crystal  symmetry  case  theory  isotopically pure lattice thermal conductivity [W/(m K)]
MoZr₂O₇  No. 2  at 300 K  ML-r2SCAN  2.95